Estimates for ideal, clean interfaces

| crystal | theory | remark | work of separation [J/m^2] |
|---|---|---|---|
| Ba(110) coating on Sr-terminated SrZrO<sub>3</sub>(010) | ML-estimated r2SCAN+rVV10 | this method failed a lab check: a work of adhesion's change between two substrates | 0.82 |
| Fm-3m Pb(100) on P-6m2 NbN(10-10) | ML-estimated r2SCAN+rVV10 | - | 0.98 |
| PtGeSe(100) [Pca2<sub>1</sub>] deposited on AgAlO<sub>2</sub>(10-10) [P6<sub>3</sub>/mmc] | ML-estimated r2SCAN+rVV10 | - | 1.02 |
| ThO<sub>2</sub>(110) [Fm-3m] deposited on SrAl<sub>4</sub>O<sub>7</sub>(110) [C2/c] | ML-estimated r2SCAN+rVV10 | - | 2.17 |
| Rh(111) [Fm-3m] deposited on Li(110) [Im-3m] | ML-estimated r2SCAN+rVV10 | - | 2.69 |
| Fm-3m HoTe(100) on P63/mmc Re(0001) | ML-estimated r2SCAN+rVV10 | - | 2.28 |
| Pr<sub>2</sub>O<sub>2</sub>S(01-11) [P-3m1] deposited on GdNbO<sub>4</sub>(110) [C2/c] | ML-estimated r2SCAN+rVV10 | - | 1.15 |
| SnSb<sub>2</sub>Te<sub>4</sub>(0001) [R-3m] deposited on Ag<sub>4</sub>SiO<sub>4</sub>(101) [P4<sub>2</sub>/n] | ML-estimated r2SCAN+rVV10 | - | 0.77 |
| LaMg<sub>2</sub>(111) [Fd-3m] deposited on CaTi<sub>2</sub>O<sub>4</sub>(021) [Cmcm] | ML-estimated r2SCAN+rVV10 | - | 2.64 |
| HfGeTe<sub>4</sub>(010) [Cmc2<sub>1</sub>] deposited on Bi<sub>2</sub>Se<sub>3</sub>(0001) [R-3m] | ML-estimated r2SCAN+rVV10 | - | 0.18 |
| Fe<sub>3</sub>C(110) [Pnma] deposited on Co<sub>2</sub>B(110) [I4/mcm] | ML-estimated r2SCAN+rVV10 | - | 4.37 |
| ScB<sub>2</sub>(0001) [P6/mmm] deposited on MgCN<sub>2</sub>(01-12) [R-3m] | ML-estimated r2SCAN+rVV10 | this method failed a lab check: work of separation | 1.14 |
| Pm-3m ScRh3(111) on Fm-3m Cu(100) | ML-estimated r2SCAN+rVV10 | - | 3.59 |
| I4/mmm In(001) on I4/mmm La2BiO2(103) | ML-estimated r2SCAN+rVV10 | - | 0.84 |
| FeNi<sub>3</sub>(111) [Pm-3m] deposited on YOF(0001) [R-3m] | ML-estimated r2SCAN+rVV10 | this method failed a lab check: work of separation | 0.58 |
| Cu<sub>6</sub>Sn<sub>5</sub>(001) [C2/c] deposited on CuMnAs(100) [P4/nmm] | ML-estimated r2SCAN+rVV10 | - | 1.95 |
| NbN(10-10) [P-6m2] deposited on ZrGe(001) [Pnma] | ML-estimated r2SCAN+rVV10 | - | 1.78 |
| MoP(10-10) [P-6m2] deposited on HoMg(100) [Pm-3m] | ML-estimated r2SCAN+rVV10 | - | 3.45 |
| Im-3m V(110) on P4/nmm PbClF(001) | ML-estimated r2SCAN+rVV10 | this method failed a lab check: work of separation | 1.45 |
| PaAs(100) [Fm-3m] deposited on ThRh<sub>3</sub>(100) [Pm-3m] | ML-estimated r2SCAN+rVV10 | - | 5.25 |
| SmRh(110) [Pm-3m] deposited on Co<sub>2</sub>FeSi(110) [Fm-3m] | ML-estimated r2SCAN+rVV10 | - | 3.13 |
| Hf(0001) coating on Ni<sub>2</sub>Si(100) | ML-estimated r2SCAN+rVV10 | this method has passed no lab check, and failed one on pairs that react | 4.28 |
| PdGe(011) [Pnma] deposited on Ge(100) [Fd-3m] | ML-estimated r2SCAN+rVV10 | this method failed a lab check: work of separation | 1.54 |
| YP(100) [Fm-3m] deposited on Mo<sub>2</sub>B(001) [I4/mcm] | ML-estimated r2SCAN+rVV10 | - | 3.3 |